ML-r2SCAN+rVV10 predicts that silicon hafnium oxynitride glass (Hf/(Si+Hf) = 0.16, N/(N+O) = 0.52) (remark: a learned potential made the glass) has an elastic modulus (E) of 157 GPa.
ML-r²SCAN predicts that glassy Fe<sub>0.58</sub>P<sub>0.29</sub>Co<sub>0.13</sub> (remark: a learned potential made the glass; the modulus is about 15% above a fully relaxed glass's) has an elastic modulus (E) of 155 GPa.